Within an ML model of the study of adsorption in HSE06 (starting from r2SCAN+rVV10's structures), the Zn4Pt2Sc (0 0 1) surface (space group P4_2/mnm) is found to have a HSE06-calculated oxygen adsorption energy ΔE_O of -0.38 eV.
Within an ML model of the study of adsorption in HSE06 (starting from r2SCAN+rVV10's structures), the (10-10) surface of V3AlC2 (space group P63/mmc) is found to have a HSE06-calculated oxygen adsorption energy ΔE_O of -1.66 eV.
Within ML-RPBE, the RhCo2 (1 1 0) surface (space group Cm) is found to have a RPBE ΔE_ads(*H) of -0.38 eV.
Within an ML model of the study of adsorption in HSE06+D4 (starting from r2SCAN's structures), the Ag3CuMg4 (1 1 0) surface (space group P4/mmm) is found to have an E_ads(S) from HSE06+D4 of -1.89 eV.
The (010) surface of Cu3Ge (space group Pmmn) was studied in ML-RPBE, where its DFT-RPBE OH adsorption energy equals 0.27 eV.
the Pt2YGe2 (0 0 1) surface (space group C2/m) was studied in an ML model of the study of adsorption in HSE06+D4 (starting from r2SCAN's structures), where its E_ads(O) from HSE06+D4 equals -0.58 eV.
the PbInPt5 (1 1 2) surface (space group P4/mmm) was studied in an ML model of the study of adsorption in HSE06 (starting from r2SCAN's structures), where its OH adsorption energy (HSE06) equals 0.54 eV.
the Au12Ti28Si2O21 (0001) surface (space group P-3) was studied in an ML model of the study of adsorption in HSE06+D4 (starting from r2SCAN's structures), where its E_ads(H) from HSE06+D4 equals -0.51 eV.
the Na5GeAs3 (1 0 0) surface (space group C2/c) was studied in ML-RPBE, where its RPBE ΔE_ads(*O) equals 0.34 eV.
Within ML-r2SCAN meta-GGA, the (11-20) surface of Sc2GaN (space group P-3m1) is found to have a H adsorption energy (r2SCAN) of -0.86 eV.
the BiMgNa (1 1 0) surface (space group I4_1md) was studied in ML-RPBE, where its DFT-RPBE CO adsorption energy equals -0.15 eV.
Within ML-RPBE, the CuY2Si (1 0 0) surface (space group Amm2) is found to have a RPBE ΔE_ads(*H) of -0.67 eV.
The (110) surface of Ti3ZnN (space group P4/mbm) was studied in an ML model of the study of adsorption in HSE06 (starting from r2SCAN's structures), where its NH3 adsorption energy (HSE06) equals -1.29 eV.
The (100) surface of Ag2HgGeSe4 (space group I-4) was studied in ML-r2SCAN meta-GGA, where its r2SCAN-calculated adsorption energy E_ads for CO equals -0.31 eV.
Within an ML model of the study of adsorption in HSE06+D4 (starting from r2SCAN+rVV10's structures), the ordered ZnTe0.5Se0.5 (0 1 0) surface (space group Cm) is found to have an E_ads(O) from HSE06+D4 of 2.03 eV.
the SnTiAg2S4 (0 1 0) surface (space group Pmn2_1) was studied in an ML model of the study of adsorption in HSE06+D4 (starting from r2SCAN+D4's structures), where its CO adsorption energy (HSE06+D4) equals -0.22 eV.
the Co9V2NbK8Sb3 (0 0 1) surface (space group Cmcm) was studied in ML-BEEF-vdW, on RPBE's structures, where its CH3 adsorption energy (BEEF-vdW) equals 0.77 eV.
Within ML-BEEF-vdW, on RPBE's structures, the Cr5O12 (1 1 0) surface (space group Pbcn) is found to have a CO adsorption energy (BEEF-vdW) of -0.49 eV.
Within ML-RPBE, the Hf4Sc3 (0001) surface (space group P6_3/m) is found to have a RPBE ΔE_ads(*H) of -1.02 eV.
Within ML-RPBE, the IrRuLa2 (1 1 0) surface (space group P2_1/m) is found to have a RPBE ΔE_ads(*N) of -0.96 eV.
the AlGaRhNi (1 0 1) surface (space group Pmmm) was studied in ML-RPBE, where its DFT-RPBE HCOO adsorption energy equals -1.38 eV.
the PtIr2AgCu2Ca6N3 (1 1 2) surface (space group P4/nmm) was studied in ML-r2SCAN meta-GGA, where its H adsorption energy (r2SCAN) equals -0.92 eV.
Within an ML model of the study of adsorption in HSE06+D4 (starting from r2SCAN's structures), the Hf4AlSe8 (0001) surface (space group R-3m) is found to have an E_ads(H) from HSE06+D4 of -0.53 eV.
Within ML-r2SCAN meta-GGA, the Fe6TbGe6 (0 1 0) surface (space group Cmcm) is found to have a Cl adsorption energy (r2SCAN) of -1.90 eV.